At the ML-r2SCAN+rVV10 with HSE06 band edges level, an AlP (110) [F-43m]/Cs2O (10-14) [R-3m] stack, lattice match 3 shows a valence band offset Ev(AlP) − Ev(Cs2O) of -0.9 eV.

According to ML-r2SCAN+rVV10 with HSE06 band edges, a CdSnP2 (110) [I-42d]/Ag2O3 (010) [Fdd2] stack has a valence band offset Ev(CdSnP2) − Ev(Ag2O3) of 1.0 eV.

According to ML-r2SCAN+rVV10 with HSE06 band edges, a Sn2S3 (001) [Pnma]/ZnPtF6 (01-12) [R-3] stack has a valence band offset Ev(Sn2S3) − Ev(ZnPtF6) of 3.4 eV.

At the ML-r2SCAN+rVV10 with HSE06 band edges level, a BP (111)B [F-43m]/ZnO (0001)A [P63mc] stack, lattice match 2 shows a valence band offset Ev(BP) − Ev(ZnO) of 2.2 eV.

According to ML-r2SCAN+rVV10 with HSE06 band edges, a KBr (110) [Fm-3m]/AlSb (110) [F-43m] stack, lattice match 2 has a valence band offset Ev(KBr) − Ev(AlSb) of -3.6 eV.

According to ML-r2SCAN+rVV10 with HSE06 band edges, a NaF (100) [Fm-3m]/InAs (100) [F-43m] stack has a valence band offset Ev(NaF) − Ev(InAs) of -5.2 eV.

According to ML-r2SCAN+rVV10 with HSE06 band edges, a Ga2O3 (100) [C2/m]/BaTiO3 (100) [P4mm] stack has a valence band offset Ev(Ga2O3) − Ev(BaTiO3) of -0.4 eV.

At the ML-r2SCAN+rVV10 with HSE06 band edges level, F-43m CdS(110) on I4/mmm Sr2TiO4(110) shows a valence band offset Ev(CdS) − Ev(Sr2TiO4) of 1.0 eV.

According to ML-r2SCAN+rVV10 with HSE06 band edges, a GdInO3 (10-10) [P63cm]/CsPbBr3 (100) [Pm-3m] stack (remark: 4f levels left out) has a valence band offset Ev(GdInO3) − Ev(CsPbBr3) of -2.6 eV.

At the ML-r2SCAN+rVV10 with HSE06 band edges level, a NaRhO2 (0001) [R-3m]/GaAs (110) [F-43m] stack shows a valence band offset Ev(NaRhO2) − Ev(GaAs) of 0.0 eV.

At the ML-r2SCAN+rVV10 with HSE06 band edges level, a SrO (100) [Fm-3m]/CuInSe2 (110) [I-42d] stack, lattice match 2 shows a valence band offset Ev(SrO) − Ev(CuInSe2) of -1.5 eV.

At the ML-r2SCAN+rVV10 with HSE06 band edges level, a SrMoO4 (001) [I41/a]/CaMg2As2 (0001) [P-3m1] stack, lattice match 2 shows a valence band offset Ev(SrMoO4) − Ev(CaMg2As2) of -4.6 eV.

According to ML-r2SCAN+rVV10 with HSE06 band edges, a BaTiO3 (110) [P4mm]/YTaO4 (001) [P2/c] stack has a valence band offset Ev(BaTiO3) − Ev(YTaO4) of 0.5 eV.

At the ML-r2SCAN+rVV10 with HSE06 band edges level, a ZnAl2Se4 (001) [I-4]/Sr3BiN (110) [Pm-3m] stack shows a valence band offset Ev(ZnAl2Se4) − Ev(Sr3BiN) of -2.2 eV.

According to ML-r2SCAN+rVV10 with HSE06 band edges, a SnTe (100) [Fm-3m]/SrTiO3 (100) [Pm-3m] stack has a valence band offset Ev(SnTe) − Ev(SrTiO3) of 3.2 eV.

According to ML-r2SCAN+rVV10 with HSE06 band edges, Fm-3m BaO(100) on Fd-3m La2Zr2O7(110) has a valence band offset Ev(BaO) − Ev(La2Zr2O7) of 1.4 eV.

At the ML-r2SCAN+rVV10 with HSE06 band edges level, a CdF2 (110) [Fm-3m]/ZnO (11-20) [P63mc] stack shows a valence band offset Ev(CdF2) − Ev(ZnO) of -2.5 eV.

At the ML-r2SCAN+rVV10 with HSE06 band edges level, R-3m BaTiF6(01-12) on P42/mnm Bi2MgO6(110) shows a valence band offset Ev(BaTiF6) − Ev(Bi2MgO6) of -2.4 eV.

According to ML-r2SCAN+rVV10 with HSE06 band edges, I-42d MgGeP2(110) on P-3m1 BaMg2P2(0001) has a valence band offset Ev(MgGeP2) − Ev(BaMg2P2) of 0.1 eV.

According to ML-r2SCAN+rVV10 with HSE06 band edges, a LaAsTe (100) [Pnma]/Li2O (111) [Fm-3m] stack has a valence band offset Ev(LaAsTe) − Ev(Li2O) of 3.2 eV.

According to ML-r2SCAN+rVV10 with HSE06 band edges, Pnma LaYO3(001) on Fm-3m MgO(100) has a valence band offset Ev(LaYO3) − Ev(MgO) of 0.2 eV.

At the ML-r2SCAN+rVV10 with HSE06 band edges level, a BaTiO3 (110) [P4mm]/Ba2BiSbO6 (11-20) [R-3] stack, lattice match 2 shows a valence band offset Ev(BaTiO3) − Ev(Ba2BiSbO6) of -1.3 eV.

At the ML-r2SCAN+rVV10 with HSE06 band edges level, a HfZrO4 (001) [P-1] [baddeleyite (001)]/Ca4P2O (001) [I4/mmm] stack shows a valence band offset Ev(HfZrO4) − Ev(Ca4P2O) of -3.2 eV.

According to ML-r2SCAN+rVV10 with HSE06 band edges, a KInTe2 (100) [I4/mcm]/RbSmO2 (0001) [R-3m] stack (remark: 4f levels left out) has a valence band offset Ev(KInTe2) − Ev(RbSmO2) of -1.1 eV.